# Machine-learning estimates for materials that may not exist (not first-principles results)

With ML-r2SCAN+rVV10, we obtain for amorphous Ba33Fe31Y29La7 oxide (remark: a learned potential made the glass) a formation energy of -3.08 eV/atom.